Rough figures, taken from calculations and perturbed at random

The nearest-neighbour configuration of Y substituting for Al and substitutional Zr on the Al site in wurtzite AlN was studied in approximate HSE06, where its 0/-1 level relative to the VBM equals 4.73 eV.

Within approximate HSE06, Ge on the Al site in alpha-Al2O3 in R-3c is found to have a transition level above valence band (+1/-1) of 5.26 eV.

Within approximate HSE06, a Ca_Zr substitution paired with N substituting for O in m-ZrO2 (remark: Ca_Zr–N_O(+5) may not be converged) is found to have a ε(+5/+3) above the valence band maximum of -0.07 eV.

Within approximate HSE06, As on Ga's site in zinc-blende GaAs is found to have a ε(+1/0) above the valence band maximum of 0.82 eV.